This document contains no calculations or measurements, only machine-learned estimates of what each named method would give. Some random noise has been added.

The surrogate r2SCAN dopant segregation energy for the As-on-Si substitution where amorphous Ga2O3 meets Si3Ge(001) (remark: an idealized interface; a learned potential made the glass) is -0.9 eV.
For the Nb_i defect sitting between the Ga film and the SiGe(001) surface (remark: an idealized interface), we find the surrogate r2SCAN energy of segregation (dopant at the optimal interface site minus dopant in the semiconductor) to be -2.0 eV.
The surrogate r2SCAN result for the interface segregation energy (referenced to the dopant inside the semiconductor, negative if the best interface site attracts it) of the Te-on-Ge substitution at the interface between Hf5Si3 (Mn5Si3 type) and Ge(001) (remark: an idealized interface) is about -2.77 eV.
In the case of the C_Si substitutional defect at an interface site in the Na (bcc)/Si(001) stack (remark: an idealized interface), the interface segregation energy (referenced to the dopant inside the semiconductor, negative if the best interface site attracts it) from surrogate r2SCAN is about 0.1 eV.
The predicted interface segregation energy (lowest-energy interface site minus semiconductor bulk site) for an extra Au atom between lattice sites in the interfacial region of NbS/Si(001) (remark: an idealized interface), using surrogate r2SCAN, is -2.00 eV.
For an extra Sc atom between lattice sites at the interface of Si(001) with an overlayer of NiZn (remark: an idealized interface), we find the surrogate r2SCAN segregation energy (energy change on moving the dopant from inside the semiconductor to its most stable interface site) to be -2.7 eV.
Turning to an extra Ti atom between lattice sites placed at the NiSi2-on-Ge(001) interface (remark: an idealized interface), the surrogate r2SCAN interface segregation energy amounts to -2.6 eV.
The surrogate r2SCAN data give the best-site segregation energy for the Sc3Si5/SiGe(110) interface with the N interstitial (remark: an idealized interface) as about -3.0 eV.
At the surrogate r2SCAN level, the interfacial dopant segregation energy for substitutional Bi at the interface that SiGe(001) forms with Pt2Si (remark: an idealized interface) is 0.1 eV.
With exchange and correlation described by surrogate r2SCAN, the bulk-to-interface segregation energy for interstitial O at an interface site in the amorphous Sc0.9Al0.1O1.5/Si(001) stack (remark: an idealized interface; a learned potential made the glass) is about -1.0 eV.
For the In-on-Si substitution at the interface between Pd5In3 and Si(111) (remark: an idealized interface), the interfacial dopant segregation energy expected from surrogate r2SCAN is -1.8 eV.
